Q: What does ML-r2SCAN+D4 give for the (10-12) surface of LaCl2 (space group P63/mmc)?
A: The ionization energy is 3.8 eV.

Q: What does ML-r2SCAN give for Si(001) covered by YB12, with interfacial O?
A: The areal energy density of the interface is 0.5 J/m2.